At the ML-r2SCAN+rVV10 level, amorphous Te63Ge17Sn10Si10 (remark: a learned potential made the glass) shows a modulus of elasticity in tension of 21.8 GPa.

At the ML-r2SCAN+rVV10 level, amorphous Sn0.53Zn0.47O1.53 (remark: a learned potential made the glass) shows a modulus of elasticity in tension of 117 GPa.

At the ML-r2SCAN+rVV10 level, amorphous Y50Si50 oxide (remark: a learned potential made the glass) shows a modulus of elasticity in tension of 94 GPa.

At the ML-r2SCAN+rVV10 level, amorphous Se65In17Ga11As7 (remark: a learned potential made the glass) shows a modulus of elasticity in tension of 26.1 GPa.

According to ML-r2SCAN+rVV10, amorphous Hf0.82Si0.18OxNy (N/(N+O) = 0.22) (remark: a learned potential made the glass) has a modulus of elasticity in tension of 147 GPa.

According to ML-DFT-r2SCAN, Ta42Cu40Zr18 glass (remark: a learned potential made the glass; the modulus is about 15% above a fully relaxed glass's) has a modulus of elasticity in tension of 105 GPa.

At the ML-r2SCAN+rVV10 level, amorphous Ti58H37Se5 (density 2.514 g/cm³) (remark: a learned potential made the glass) shows a modulus of elasticity in tension of 152 GPa.

According to ML-r2SCAN+rVV10, amorphous Al2O3/In2O3-doped SnO2 (12.3 mol% Al2O3 and 10.4 mol% In2O3) (remark: a learned potential made the glass) has a modulus of elasticity in tension of 133 GPa.

At the ML-r2SCAN+rVV10 level, amorphous MgO-doped Ta2O5 (9.5 mol% MgO) (remark: a learned potential made the glass) shows a modulus of elasticity in tension of 93 GPa.

According to ML-r2SCAN+rVV10, amorphous Bi62Ca38 oxide (remark: a learned potential made the glass) has a modulus of elasticity in tension of 44.7 GPa.

At the ML-r2SCAN+rVV10 level, amorphous Sn0.5In0.5O1.75 (remark: a learned potential made the glass) shows a modulus of elasticity in tension of 118 GPa.

At the ML-r2SCAN+rVV10 level, amorphous C79H13Ni5N3 (density 3.075 g/cm³) (remark: a learned potential made the glass) shows a modulus of elasticity in tension of 616 GPa.